Machine-learning estimates, not calculations

formula & method & remark & W_sep [J m-2] \\
\hline
cubic Ra(110) on an orthorhombic CaBr₂(010) substrate & estimated r2SCAN+rVV10 & this method failed a lab check: work of separation & 0.26 \\
K(110) in contact with LiF(110) & estimated r2SCAN+rVV10 & this method failed a lab check: a work of adhesion's change between two substrates & 0.32 \\
hexagonal Zr(101̄0) on a tetragonal Ir₃Si(101) substrate & estimated r2SCAN+rVV10 & - & 5.48 \\
tetragonal Fe₂B(101) on a hexagonal ZnO(101̄0) substrate & estimated r2SCAN+rVV10 & this method failed a lab check: work of separation & 1.67 \\
rhombohedral KLaS₂(101̄4) on a cubic Ge(100) substrate & estimated r2SCAN+rVV10 & - & 0.73 \\
Fd-3m YIr2(100) on Pm-3n Nb3Ge(111) & estimated r2SCAN+rVV10 & - & 4.26 \\
tetragonal MoSi₂(101) on a rhombohedral KNO₃(112̄0) substrate & estimated r2SCAN+rVV10 & this method failed a lab check: work of separation & 1.11 \\
tetragonal TaMoN(001) on a cubic VN(100) substrate & estimated r2SCAN+rVV10 & - & 1.45 \\